Estimates, from a fitted model

For each compound: ML-estimated energy gap [eV]; ML-estimated thermal conductivity [W/(cm K)]
FeCoSi2O6: 3.16 0.0388
ZnS0.8O0.2: 3.09 0.058
AlO9N3: 5.05 0.0279